Estimated by a model fitted to DFT

We ran ML-predicted HSE06 hybrid DFT on Li on Zn's site next to Li on Zn's site in zinc-blende ZnSe (F-43m) and found that its complex binding energy for E_F at midgap (positive means attraction) is -0.43 eV.
We ran ML-estimated HSE06 hybrid DFT on the (Feᵢ–W_Hf) defect complex in monoclinic HfO₂ and found that its complex binding energy for W_Hf (q = +1) + Feᵢ (q = +1) -> (W_Hf-Feᵢ) (q = +2) (positive means attraction) is 0.15 eV.